Within ML-r²SCAN+rVV10, the (411) surface of ZrTaRu2 (space group Fm-3m) is found to have a work function Φ of 3.81 eV.
Interstitial Ti in Zn2TiO4 (space group Pnma) (in the growth that favours it most) was studied in ML-r²SCAN with HSE06 band edges (remark: further charges may be stable), where its formation energy ΔEf with the Fermi level at the center of the bandgap equals 1.33 eV.
Within ML-r²SCAN, a dilute Mn impurity in Ni (space group Fm-3m, cubic) is found to have an enthalpy of solution from the pure element of -0.43 eV.
Within ML-r²SCAN+rVV10 with HSE06 band edges, a substitutional In impurity at the Cd site (In_Cd) in ZnCd3Se4 (space group P-43m, cubic) (optimal growth conditions for forming the defect) (remark: further charges may be stable) is found to have a formation energy ΔEf with the Fermi level at the center of the bandgap of -0.44 eV.
the a-Tb0.9La0.1O1.5/InAs insulator-semiconductor interface was studied in ML-r²SCAN with hybrid band edges (remark: a learned potential made the glass; this method failed a lab check; 4f levels left out), where its conduction-band offset ΔEc (Tb0.9La0.1O1.5 relative to InAs) equals 3.03 eV.
the a-Zr0.7Sn0.3O1.7/GaN insulator-semiconductor interface was studied in ML-r²SCAN with hybrid band edges (remark: a learned potential made the glass; this method failed a lab check), where its conduction-band offset ΔEc (Zr0.7Sn0.3O1.7 relative to GaN) equals 0.45 eV.
Within ML-r²SCAN, SnCuNb (space group Pnma, orthorhombic) is found to have a room-temperature resistivity of 35.5 μΩ-cm.
C on As's site in Sr2Zn2As3 (space group C2/m) was studied in ML-r²SCAN with HSE06 band edges (remark: further charges may be stable), where its E(-1/0) - E_VBM equals 0.02 eV.
Within ML-r²SCAN, IrMg4Nb5 (space group P4/mmm, tetragonal) is found to have a formation enthalpy of -0.04 eV per atom.
Within ML-r²SCAN+rVV10 with HSE06 band edges, a H interstitial defect (H_i) in AgYBaTe3 (space group Cmcm, orthorhombic) (optimal growth conditions for forming the defect) (remark: further charges may be stable) is found to have a formation energy ΔEf with the Fermi level at the center of the bandgap of 1.95 eV.
A Ga vacancy (V_Ga) in GaMgHTe (space group I212121, orthorhombic) (optimal growth conditions for forming the defect) was studied in ML-r²SCAN with HSE06 band edges (remark: further charges may be stable), where its formation energy ΔEf with the Fermi level at the center of the bandgap equals 1.41 eV.
Within ML-r²SCAN, CuZn6Au (space group Cmmm, orthorhombic) is found to have a Drude plasma frequency of 8.04 eV.
Sr3(BH4)3(BO3) (space group Cmc21) was studied in ML-r²SCAN, where its static k value equals 7.3.
amorphous Ga22S78 was studied in ML-r²SCAN+rVV10 (remark: a learned potential made the glass), where its ΔEf equals -0.27 eV per atom.
Within ML-r²SCAN+rVV10, Co6Rb6KCs5As6 (space group P1, triclinic) is found to have an estimated Eg of 0.58 eV.
amorphous Te50Zn43Ni7 oxide was studied in ML-r²SCAN+rVV10 (remark: a learned potential made the glass), where its modulus of elasticity equals 54 GPa.
NaZr2CoSi3Ge3 (space group P3m1) was studied in ML-r²SCAN, where its shear modulus equals 47.7 GPa.
Within ML-r²SCAN, a neutral Ca vacancy (V_Ca) in LaCa3 (space group R-3c, rhombohedral) (μ_Ca at the Ca-rich limit) is found to have a defect formation enthalpy ΔHf of 1.13 eV.
Within ML-r²SCAN+rVV10, AgRuPr4 (space group F-43m, cubic) is found to have a formation enthalpy of -0.21 eV per atom.
Interstitial Li in CsSCN (space group Pnma) was studied in ML-r²SCAN+rVV10 with HSE06 band edges (remark: further charges may be stable), where its E(0/+1) - E_VBM equals 4.01 eV.
Within ML-r²SCAN, In3FeY4 (space group Cm, monoclinic) is found to have a shear modulus of 29.4 GPa.
the TaZnPbLiO6 (11-20) surface (space group R3, rhombohedral) (from the bulk band edges) was studied in ML-r²SCAN, where its IP equals 7.75 eV.
Within an ML model of the study of a defect (r²SCAN, against HSE06's band edges), interstitial H in BiNbO4 (space group P-1) (remark: further charges may be stable) is found to have a ΔEf of the defect at midgap under optimal growth conditions for its formation of 0.23 eV.
the interface between VPt and SiGe(110) was studied in ML-r²SCAN, where its γ_int equals 0.35 J/m².
Within ML-r²SCAN on a learned potential's paths, Nb diffusing interstitially in Al2Nb3 (space group P4/mbm, tetragonal) (path: the easiest) is found to have an E_mig of 0.34 eV.
CoKCsBSe4 (space group P21/c, monoclinic) was studied in ML-r²SCAN+rVV10, where its shear modulus equals 8.0 GPa.
Within ML-r²SCAN+rVV10, the TaGa2O3 (2-1-12) surface (space group P-31m, trigonal) is found to have a surface energy γ of 0.60 J/m².
Within ML-r²SCAN, Au2Ir2Ti3N2 (space group P-3m1, trigonal) is found to have a formation enthalpy of -0.97 eV per atom.
Ta4PC4 (space group P-4, tetragonal) was studied in ML-PBEsol, where its bulk modulus B0 equals 278 GPa.
Within ML-r²SCAN, In2SrBaSe5 (space group P1, triclinic) is found to have a static k value of 14.9.
Fe2CsS3 (space group P-1, triclinic) (for T = 300 K) was studied in ML-r²SCAN+rVV10, where its isotope-pure lattice thermal conductivity (LTC) equals 1.67 W m⁻¹ K⁻¹.
Within ML-r²SCAN with HSE06 band edges, a substitutional Li impurity at the Ca site (Li_Ca) in Mo2AlCa3C3O12F3 (space group C2/c, monoclinic) (remark: further charges may be stable) is found to have an E(0/+1) - E_VBM of 0.59 eV.